Estimated by a model fitted to DFT

At the estimated HSE06 level, a complex of As replacing an O atom and a vacant Zr site in monoclinic ZrO2 (space group P21/c) (remark: shallow levels aren't counted) shows a transition level for +1/-1 relative to the VBM of 2.79 eV. At the ML-predicted HSE06 level, the nearest-neighbour configuration of B occupying one Zn site and Ag occupying one Zn site in wurtzite ZnO (space group P63mc) (remark: shallow levels aren't counted) shows a location of ε(+1/0) above the valence band edge of 0.84 eV. At the ML-estimated HSE06 level, the Lu_Si-S_C pair in 4H-SiC (remark: shallow levels aren't counted) shows a +1/0 charge-state transition energy above the VBM of 3.06 eV. According to ML-HSE06, La on the Hf site adjacent to a vanadium interstitial defect in monoclinic hafnium oxide (remark: shallow levels aren't counted) has a (2+/3+) CTL above the VBM of 0.13 eV. At the ML-predicted HSE06 level, one Cd atom in place of a host Hf atom and one Cu atom in an interstitial position on neighbouring sites in HfZrO4 (space group Pc) (an ordered alloy) (remark: shallow levels aren't counted) shows a transition level above valence band (+1/0) of 1.02 eV. At the ML-predicted HSE06 level, the nearest-neighbour pair of the H interstitial and P on the C sublattice in C (space group Fd-3m) (remark: shallow levels aren't counted) shows a transition level above valence band (+2/+1) of 0.53 eV.